# Output of a DFT surrogate for real and hypothetical materials

tetragonal Mn6Fe9Ni16P8 (I4/mmm) by ML-r²SCAN -> shear sound velocity 3.32 km s⁻¹